These calculated values have been blurred a little, so none is exact

Crystal	Space group	Case	Functional	Remark	Result
monoclinic HfO2	-	complex of carbon in place of one oxygen atom and niobium replacing a hafnium atom	approximate HSE06	-	binding energy for C_O(-2) + Nb_Hf(-1) → C_O–Nb_Hf(-3) -0.31 eV
2H-WSe2	-	Ta on W's site next to a vacancy of W	approximate HSE06	-	binding energy (positive if they attract) (between neutral defects) 0.39 eV
bixbyite In2O3	Ia-3	C on O's site next to C on O's site	approximate HSE06	a level of C_O–C_O may be missing	binding energy for all-neutral constituents 5.52 eV
monoclinic ZrO2	P21/c	nearest-neighbour pair of Al occupying one Zr site and Al at a site normally held by Zr	approximate HSE06	-	reaction energy gain for Al_Zr(0) + Al_Zr(0) → Al_Zr–Al_Zr(0) 1.72 eV
tetragonal SrTiO3	-	complex of magnesium replacing a titanium atom and a magnesium atom occupying a titanium site	approximate HSE06	sensitive to the host's soft mode; the perfect host can distort, which the reference lacks	equilibrium binding energy at the conduction band's bottom -0.14 eV
α-Al2O3	R-3c	nearest-neighbour pair of substitutional Cl on the O site and Ge substituting for Al	approximate HSE06	-	binding energy with the Fermi level at mid-gap -0.48 eV
wurtzite AlN	-	Ti_Al-Y_Al pair	approximate HSE06	-	binding energy (positive if they attract) (Ti_Al(0) + Y_Al(0) → Ti_Al–Y_Al(0)) 0.39 eV
HfZrO4	Pc	Ta_Hf substitutional defect immediately neighbouring the Sr-on-Hf substitution, an ordered alloy	approximate HSE06	-	binding energy when E_F lies at mid-gap 0.82 eV
beta-Si3N4	P63/m	one O atom in place of a host N atom directly beside one Ge atom in place of a host Si atom	approximate HSE06	the host may rearrange around O_N(0)	neutral-state association energy 0.94 eV
HfSiO4	I41/amd	nearest-neighbor pair of a vacancy on the hafnium site and silicon substituting for hafnium	approximate HSE06	the host may rearrange around Si_Hf–v_Hf(+1); the host may rearrange around v_Hf(+1)	binding energy (positive if they attract) (Si_Hf(0) + v_Hf(+1) → Si_Hf–v_Hf(+1)) 1.51 eV
4H-SiC	-	one Al atom in place of a host Si atom as a nearest neighbour of a vacancy on the Si sublattice	approximate HSE06	Al_Si–v_Si(-1) can rearrange into a lower defect; Al_Si–v_Si can rearrange into a lower defect; v_Si can rearrange into a lower defect	binding energy (positive if they attract) (Al_Si(-1) + v_Si(0) → Al_Si–v_Si(-1)) -0.14 eV
rutile GeO2	-	F_O-F_O complex	approximate HSE06	-	binding energy in the neutral charge state -0.87 eV
wurtzite GaN	P63mc	B substituting for Ga paired with the N monovacancy at nearest-neighbour distance	approximate HSE06	-	binding energy of the neutral pair 0.57 eV
InGaZnO4	P2/m	complex of Al substituting for Zn and an O atom at an interstitial site, an ordered alloy	approximate HSE06	-	binding energy (positive if they attract) (Al_Zn(+1) + O_i(-2) → Al_Zn–O_i(-1)) 1.6 eV
hexagonal La2O3	-	Al on the La sublattice immediately neighbouring N occupying one O site	approximate HSE06	-	neutral-state association energy 0.2 eV
bixbyite Y2O3	-	Al on Y's site next to a vacancy of O	approximate HSE06	-	energy released by the reaction Al_Y(0) + v_O(0) → Al_Y–v_O(0) 0.73 eV